{"formula": "Si0.48B0.24Zn0.15K0.13O1.535 glass", "xc": "ML-r2SCAN+rVV10", "remark": "a learned potential made the glass", "ΔEf [eV/atom]": -2.64}